Estimated by a model fitted to DFT

{"formula": "CuZn(110) in contact with ditungsten boride (101)", "xc": "ML-estimated r2SCAN+rVV10", "remark": "this method has passed no lab check, and failed one on pairs that react", "work of separation [J m⁻²]": 3.7}
{"formula": "cubic boron arsenide (110)/orthorhombic Bi2Al4O9(100) junction", "xc": "ML-estimated r2SCAN+rVV10", "work of separation [J m⁻²]": 0.48}
{"formula": "cubic nickel(100)/rhombohedral rubidium iodate (11-20) junction", "xc": "ML-estimated r2SCAN+rVV10", "remark": "this method failed a lab check: work of separation", "work of separation [J m⁻²]": 1.88}
{"formula": "Ag(111) on Ga-ended Ti2GaC(0001) (211 MAX structure)", "xc": "ML-estimated r2SCAN+rVV10", "remark": "this method has passed no lab check, and failed one on pairs that react", "work of separation [J m⁻²]": 2.14}
{"formula": "trigonal Ni2In3(01-11)/orthorhombic copper diselenide (101) junction", "xc": "ML-estimated r2SCAN+rVV10", "work of separation [J m⁻²]": 1.28}
{"formula": "cubic NbRh3(111)/hexagonal thallium(0001) junction", "xc": "ML-estimated r2SCAN+rVV10", "work of separation [J m⁻²]": 2.38}
{"formula": "hexagonal ThNi2(10-10)/tetragonal molybdenum disilicide (110) junction", "xc": "ML-estimated r2SCAN+rVV10", "work of separation [J m⁻²]": 4.18}
{"formula": "orthorhombic hafnium monosilicide (110)/rhombohedral alumina(11-23) junction", "xc": "ML-estimated r2SCAN+rVV10", "remark": "this method failed a lab check: work of separation", "work of separation [J m⁻²]": 1.6}
{"formula": "orthorhombic titanium monoboride (001)/cubic diiridium phosphide (100) junction", "xc": "ML-estimated r2SCAN+rVV10", "work of separation [J m⁻²]": 6.02}
{"formula": "hexagonal dihafnium sulfide (10-12)/cubic gold(100) junction", "xc": "ML-estimated r2SCAN+rVV10", "work of separation [J m⁻²]": 3.67}
{"formula": "orthorhombic AuSn4(110)/hexagonal titanium monoselenide (10-10) junction", "xc": "ML-estimated r2SCAN+rVV10", "work of separation [J m⁻²]": 1.08}
{"formula": "orthorhombic Cu3Al(021)/cubic lanthanum dihydride (111) junction", "xc": "ML-estimated r2SCAN+rVV10", "work of separation [J m⁻²]": 1.9}
{"formula": "cubic AuZn(100)/hexagonal rhenium(10-10) junction", "xc": "ML-estimated r2SCAN+rVV10", "work of separation [J m⁻²]": 3.28}
{"formula": "monoclinic Ni3Sn4(100)/cubic tantalum(110) junction", "xc": "ML-estimated r2SCAN+rVV10", "work of separation [J m⁻²]": 3.49}
{"formula": "iron(110) in contact with molybdenum dioxide (100)", "xc": "ML-estimated r2SCAN+rVV10", "remark": "this method has passed no lab check, and failed one on pairs that react", "work of separation [J m⁻²]": 2.62}
{"formula": "rhombohedral Pt3Te4(0001)/orthorhombic BaCu2S2(101) junction", "xc": "ML-estimated r2SCAN+rVV10", "remark": "this method failed a lab check: work of separation", "work of separation [J m⁻²]": 0.54}
{"formula": "cubic zirconium carbide (100)/cubic calcium(111) junction", "xc": "ML-estimated r2SCAN+rVV10", "work of separation [J m⁻²]": 1.74}
{"formula": "magnesium(0001) in contact with pentamolybdenum trisilicide (101)", "xc": "ML-estimated r2SCAN+rVV10", "remark": "this method has passed no lab check, and failed one on pairs that react", "work of separation [J m⁻²]": 2.35}
{"formula": "cubic zirconium carbide (100)/cubic diiridium phosphide (111) junction", "xc": "ML-estimated r2SCAN+rVV10", "work of separation [J m⁻²]": 3.48}
{"formula": "orthorhombic barium cerate (001)/rhombohedral copper gallium oxide (01-12) junction", "xc": "ML-estimated r2SCAN+rVV10", "work of separation [J m⁻²]": 1.41}
{"formula": "P21/c Pt5Se4(001) on Fd-3m TiW(110) [bcc (110)]", "xc": "ML-estimated r2SCAN+rVV10", "work of separation [J m⁻²]": 3.62}
{"formula": "orthorhombic copper germanide (100)/rhombohedral RbYS2(10-14) junction", "xc": "ML-estimated r2SCAN+rVV10", "remark": "this method failed a lab check: work of separation", "work of separation [J m⁻²]": 0.64}
{"formula": "Pt(111) on TaN-ended Ta2N(10−11) (ε-Fe2N structure)", "xc": "ML-estimated r2SCAN+rVV10", "remark": "this method has passed no lab check, and failed one on pairs that react", "work of separation [J m⁻²]": 3.88}
{"formula": "P4132 Ta3Al2C(110) on C2/m NbAs2(20-1)", "xc": "ML-estimated r2SCAN+rVV10", "work of separation [J m⁻²]": 2.99}
{"formula": "orthorhombic diniobium carbide (100)/hexagonal Sc5Ge3(0001) junction", "xc": "ML-estimated r2SCAN+rVV10", "work of separation [J m⁻²]": 3.22}
{"formula": "Pnma Co2Si(100) on I4/mmm In(110)", "xc": "ML-estimated r2SCAN+rVV10", "work of separation [J m⁻²]": 3}
{"formula": "orthorhombic Ti3B4(001)/tetragonal Hf3Ge2(111) junction", "xc": "ML-estimated r2SCAN+rVV10", "work of separation [J m⁻²]": 3.36}
{"formula": "cubic iridium(111)/hexagonal Ta2GaC(0001) junction", "xc": "ML-estimated r2SCAN+rVV10", "work of separation [J m⁻²]": 6.49}
{"formula": "cubic calcium oxide (100)/tetragonal cadmium diarsenide (100) junction", "xc": "ML-estimated r2SCAN+rVV10", "work of separation [J m⁻²]": 0.55}
{"formula": "hafnium oxide (110) [Pca21]/cubic cadmium selenide (110) junction", "xc": "ML-estimated r2SCAN+rVV10", "work of separation [J m⁻²]": 0.78}
{"formula": "CuPd(110) in contact with hafnium monosilicide (111)", "xc": "ML-estimated r2SCAN+rVV10", "remark": "this method has passed no lab check, and failed one on pairs that react", "work of separation [J m⁻²]": 3.58}
{"formula": "Fm-3m ScSe(100) on Pm-3m LaZn(111)", "xc": "ML-estimated r2SCAN+rVV10", "work of separation [J m⁻²]": 1.05}